Estimated by a model fitted to DFT

When an interstitial H atom and the Cl interstitial side by side in anatase TiO2 (I41/amd) is calculated with ML-HSE06, the binding energy for E_F pinned at the host's own trapped hole's level is 0.11 eV.
When a W_Ga substitution beside a C_O substitution in β-Ga2O3 is calculated with surrogate HSE06, the fixed-charge binding energy for C_O(0) + W_Ga(0) → C_O–W_Ga(0) is 1.54 eV.
When the Ga_Si-P_Si complex in diamond cubic Si is calculated with ML-HSE06, the fixed-charge binding energy (q = 0) is 0.78 eV.
We ran surrogate HSE06 on the first-neighbour pair formed by the In_Y substitutional defect and substitutional Na on the Y site in cubic Y2O3 and found that its binding energy (positive if they attract) (Fermi level at the conduction band's bottom) is -0.68 eV.
When a Be_Si substitution paired with P at a Si site in quartz (SiO2) (P3221) is calculated with ML-HSE06, the Fermi-level-dependent binding energy at the conduction band's bottom is -0.74 eV.
We ran estimated HSE06 on the As_Al-Ge_Al pair in w-AlN and found that its binding energy of the complex formed via As_Al(0) + Ge_Al(+1) → As_Al–Ge_Al(+1) is 0.15 eV.
When a complex of the Li interstitial and an interstitial Cr atom at nearest-neighbour separation in monoclinic HfO2 is calculated with ML-predicted HSE06, the binding energy (positive if they attract) (between neutral defects) is 1.11 eV.
We ran ML-estimated HSE06 on Be in place of one B atom paired with Ta substituting for B in c-BN and found that its binding energy in the neutral charge state is 5.16 eV.